A fitted model's guesses for known or invented materials (not calculations).

[ML-r²SCAN] ordered La3Sn0.25Ge0.75Pd3 (P-31m, No. 162): states at Fermi level with spin-orbit coupling = 0.494 per eV per atom
[ML-r²SCAN] Ba2Ir2Al3 (C2/m, No. 12): interband ε2 (2 eV) = 12.0
[ML-r²SCAN+rVV10 shifted to the HSE06 gap] Sr2MgSbAs (Cmc21, No. 36): direct absorption at 589 nm = 3.0 per μm
[ML-r²SCAN shifted to the HSE06 gap] K3NbO2(MoO4)2 (P21, No. 4): onset of direct absorption at 10 per μm = 5.16 eV
[ML-r²SCAN] Pt6In5Sn (R-3m, No. 166): colour CIELAB (L*) = 80.6
[ML-r²SCAN] ordered Ca0.5Ba0.5SO4 (P-3m1, No. 164): Poisson ratio = 0.315
[ML-r²SCAN] Ti5Mn8Nb5CuIr (P4/mmm, No. 123): cohesive energy = 4.72 eV/atom
[ML-r²SCAN] Ca2Au5P (I4mm, No. 107): absorption of a small sphere in water (700 to 1350 nm) = 5.91 μm²/μm³